Machine-learning estimates for materials that may not exist (not calculations):

[ML-r2SCAN+rVV10 with HSE06 band edges] P41212 SiO2(100) on R-3m KLaO2(0001): valence offset (film less substrate) = -3.15 eV